Values estimated by a neural network for materials that may not exist (not simulated directly)

According to ML-r2SCAN+rVV10, R-3m PdCoO2(0001) on Pnma PtSi(011) has a work function difference (film minus the substrate) of -0.53 eV.
At the ML-r2SCAN+rVV10 level, P63/mmc Mg(0001) on P63/mmc NiSb(10-10) shows a work function difference (film minus the substrate) of -0.88 eV.
At the ML-r2SCAN+rVV10 level, a ScGe(001) [Cmcm]/BaNb₇O₉(001) [P4/mmm] stack shows a work function difference (film minus the substrate) of 0.56 eV.
According to ML-r2SCAN+rVV10, an ErMg(110) [Pm-3m]/Nb₅Si₃(101) [I4/mcm] stack has a work function difference (film minus the substrate) of -0.30 eV.
According to ML-r2SCAN+rVV10, a NbIr₃(100) [Pm-3m]/NiAl(111) [Pm-3m] stack has a work function difference (film minus the substrate) of 0.60 eV.
According to ML-r2SCAN+rVV10, a ZrTe(11-20) [P-6m2]/V₃Si(110) [Pm-3n] stack has a work function difference (film minus the substrate) of -0.19 eV.
According to ML-r2SCAN+rVV10, P63/mmc Mg(0001) on Pm-3m HfIr3(111) has a work function difference (film minus the substrate) of -1.07 eV.
According to ML-r2SCAN+rVV10, a MnAl(201) [P4/mmm]/Be(0001) [P6₃/mmc] stack has a work function difference (film minus the substrate) of -1.08 eV.